ML estimates for real and hypothetical materials (not first-principles results)

When tetragonal Ca₄As₂O (001) covered by C15 HfMo₂ (111) is calculated with ML-r2SCAN+rVV10 (remark: this method failed a lab check), the work of separation is 1.98 J/m2. We ran ML-r2SCAN+rVV10 on orthorhombic TiSi (210) covered by cubic BAs (110), fit 4 (remark: this method failed a lab check) and found that its work of separation is 1.80 J/m2. When Fm-3m TiN(100) on Pca21 HfO2(110) is calculated with ML-r2SCAN+rVV10 (remark: this method failed a lab check), the work of separation is 1.61 J/m2. We ran ML-r2SCAN+rVV10 on tetragonal InGaP₂ (112) [zincblende (110)] covered by orthorhombic Cu₂SnTe₃ (101) (remark: this method failed a lab check) and found that its work of separation is 0.90 J/m2. When triclinic Bi₄O₇ (010) covered by orthorhombic PtSi (011) is calculated with ML-r2SCAN+rVV10 (remark: this method failed a lab check), the work of separation is 2.40 J/m2. We ran ML-r2SCAN+rVV10 on cubic ScF₃ (110) covered by monoclinic As₂Se₃ (010), fit 2 (remark: this method failed a lab check) and found that its work of separation is 0.25 J/m2. When orthorhombic Ca₂Si (011) covered by orthorhombic BaTiO₃ (010) is calculated with ML-r2SCAN+rVV10 (remark: this method failed a lab check), the work of separation is 1.46 J/m2. When trigonal CaZn₂P₂ (0001) covered by tetragonal Sn (110) is calculated with ML-r2SCAN+rVV10 (remark: this method failed a lab check), the work of separation is 0.73 J/m2. When rhombohedral GeSb₂Te₄ (0001) covered by monoclinic InTaO₄ (010) is calculated with ML-r2SCAN+rVV10 (remark: this method failed a lab check), the work of separation is 0.39 J/m2. When P-31m Ta2N(10-10) on F-43m BP(100) is calculated with ML-r2SCAN+rVV10 (remark: this method failed a lab check), the work of separation is 3.91 J/m2. We ran ML-r2SCAN+rVV10 on orthorhombic PdP₂O₆ (010) covered by cubic PbSe (110), fit 2 (remark: this method failed a lab check) and found that its work of separation is 0.60 J/m2. We ran ML-r2SCAN+rVV10 on Pm-3m KZnF3(100) on C2/m Ga2O3(100) (remark: this method failed a lab check) and found that its work of separation is 1.33 J/m2.